Neural-network predictions for possibly hypothetical materials (not simulated directly).

orthorhombic W₂C(010) grown on cubic PbSe(100) by ML-r²SCAN+rVV10 => interface dipole 0.6 eV
orthorhombic Ni₂Si(100) grown on monoclinic ScNbO₄(110) by ML-r²SCAN+rVV10 => interface dipole 0.5 eV
tetragonal MnIr(110) grown on trigonal ThCu₂P₂(0001) by ML-r²SCAN+rVV10 => interface dipole 0.4 eV
trigonal CaO₂H₂(0001) grown on tetragonal Cu₂ZnGeSe₄(101) by ML-r²SCAN+rVV10 => interface dipole -1.0 eV